Surrogate-model predictions

monoclinic HfO2 (P21/c), Si substituting for Hf paired with the Ni-on-Hf substitution at nearest-neighbour distance by surrogate HSE06 -> fixed-charge binding energy (q = -3) 0.34 eV